These calculated values have been blurred a little, so none is exact

Formula  Symmetry  System  Method  Remark  Result
AlN  P63mc  Ga migration by the interstitial mechanism, wurtzite, charge +1  approximate HSE06  -  hopping barrier for long-range diffusion (within the (0 0 1) plane) 0.14 eV
orthorhombic Si2N2O  -  interstitial B atom, q = -1  approximate r2SCAN  -  activation energy for migration (within the (0 0 1) plane) 3.89 eV
zinc-blende GaAs  -  Cl_int [+1]  approximate r2SCAN  -  hopping barrier for long-range diffusion (in all three dimensions) 1.02 eV
ZnS  F-43m  vacancy-mediated Na diffusion, zinc-blende, on Zn's site, paired with a vacancy of Zn, charge -3  approximate r2SCAN  The guest and the vacancy have formal charges of one sign, so they may repel, and be kept together only by the definition; In r2SCAN a form with the empty site further from the guest, or the host further rearranged, lies up to 0.3 eV below the lowest compact form; The r2SCAN search in 216 sites also met a path whose top is at only about 0.9 eV  long-range migration barrier (in all three dimensions) 1.24 eV
InP  F-43m  Hf_i in the +4 charge state, zinc-blende  approximate HSE06  -  long-range migration barrier (in all three dimensions) 2.81 eV
Sc2O3  -  substitutional Mg on the Sc sublattice diffusing with a Sc vacancy [-4], bixbyite  approximate r2SCAN  The guest and the vacancy have formal charges of one sign, so they may repel, and be kept together only by the definition  long-range migration barrier (in all three dimensions) 2.02 eV
garnet Y3Al5O12  -  interstitial Hf atoms [+2]  approximate r2SCAN  -  kinetic barrier to long-range diffusion (in all three dimensions) 2.01 eV
TiN  -  vacancy-mediated Ag_Ti (V_Ti partner), rock-salt  approximate r2SCAN  -  migration barrier (in all three dimensions) 2.8 eV
ZnTe  F-43m  phosphorus migration by the vacancy mechanism, zinc-blende, on Te's site, paired with a vacancy of Te, charge +1  approximate HSE06  -  rate-limiting migration barrier (in all three dimensions) 2.51 eV
WSe2  -  diffusing O interstitials, q = 0, bulk 2H  approximate HSE06  -  activation energy for migration (within the (0 0 1) plane) 1.45 eV
SiC  F-43m  diffusing Pd interstitials, q = 0, 3C  approximate r2SCAN  -  long-range migration barrier (in all three dimensions) 1.82 eV
MgO  -  interstitial Sb atom in the -1 charge state, rock-salt  approximate r2SCAN  -  rate-limiting migration barrier (in all three dimensions) 0.42 eV
BN  F-43m  migration of interstitial Mn, zinc-blende, charge +2, unpaired electrons: 1  approximate r2SCAN  If the spin changes on the way, to 3 unpaired electrons, the barrier in r2SCAN could be as low as 2.72 eV; If the spin changes on the way, to 3 unpaired electrons, the barrier in HSE06 could be as low as 2.59 eV  kinetic barrier to long-range diffusion (in all three dimensions) 2.68 eV
bixbyite Y2O3  -  +1 state of K interstitial  approximate r2SCAN  -  rate-limiting migration barrier (in all three dimensions) 2.1 eV
ZnSe  -  substitutional Ni on the Zn sublattice diffusing with a Zn vacancy, q = -2, zinc-blende, unpaired electrons: 2  approximate r2SCAN  -  migration barrier (in all three dimensions) 1.1 eV
litharge-type SnO  -  interstitial F atoms in charge state -1  approximate HSE06  -  migration barrier (within the (0 0 1) plane) 0.21 eV
BeO  -  Br on interstitial sites with charge -1, wurtzite  approximate r2SCAN  -  activation energy for migration (in all three dimensions) 2.79 eV
silicon  -  Ca on interstitial sites [+2]  approximate r2SCAN  -  activation energy for migration (in all three dimensions) 1.11 eV
zinc-blende CdTe  -  interstitial Ge carrying total charge +2  approximate r2SCAN  -  kinetic barrier to long-range diffusion (in all three dimensions) 0.56 eV
rutile TiO2  -  Si atom at an interstitial site in charge state +4  approximate HSE06  -  migration barrier (along [0 0 1]) 0.28 eV
hexagonal La2O3  -  B_La-V_La pair [-3]  approximate r2SCAN  -  long-range migration barrier (within the (0 0 1) plane) 1.27 eV
LaAlO3  R-3c  C(i) [+4], rhombohedral  approximate r2SCAN  -  migration barrier (within the (0 0 1) plane) 2.33 eV
LiTaO3  R3c  migration of interstitial carbon, rhombohedral, charge +4  approximate r2SCAN  In r2SCAN a form with the displaced host atom further from the guest, or the host further rearranged, lies up to 0.2 eV below the lowest compact form  migration enthalpy (in all three dimensions) 2.1 eV
Al  Fm-3m  interstitially diffusing N, fcc  approximate r2SCAN  -  diffusion barrier (in all three dimensions) 1.24 eV
β-Ga2O3  -  Cu interstitial in charge state +2, unpaired electrons: 1  approximate r2SCAN  -  hopping barrier for long-range diffusion (along [0 1 0]) 0.16 eV
β-Si3N4  -  interstitially diffusing Zn, q = +2  approximate HSE06  The lowest form's or the saddle's largest moves, in the smaller cell and then in HSE06, add up to over 0.8 Å, so HSE06's value is less sure  long-range migration barrier (along [0 0 1]) 0.37 eV
GeO2  P42/mnm  migration of interstitial Sn, rutile, charge +4  approximate HSE06  -  hopping barrier for long-range diffusion (along [0 1 0]) 1.99 eV
ZrSiO4  I41/amd  Ti atom at an interstitial site in charge state +4, zircon-type  approximate HSE06  In r2SCAN a form with the displaced host atom further from the guest, or the host further rearranged, lies up to 0.6 eV below the lowest compact form  energy barrier for diffusion (excluding formation) (along [0 0 1]) 0.42 eV
α-quartz SiO2  -  interstitial Fe atoms with charge +1, unpaired electrons: 3  approximate r2SCAN  -  migration enthalpy (along [0 0 1]) 0.52 eV
CoSi2  -  B(i), fluorite-type  approximate r2SCAN  The final single points moved r2SCAN's barrier by -0.30 eV, so it depends on the k-points, or on which electronic state a run finds; In r2SCAN a form with the displaced host atom further from the guest, or the host further rearranged, lies up to 0.7 eV below the lowest compact form  migration barrier (in all three dimensions) 1.93 eV
BAs  -  Ar atom at an interstitial site carrying total charge 0, zinc-blende  approximate r2SCAN  -  activation energy for migration (in all three dimensions) 1.8 eV
wurtzite ZnO  -  Ni interstitial [+2], unpaired electrons: 2  approximate HSE06  -  rate-limiting migration barrier (within the (0 0 1) plane) 0.77 eV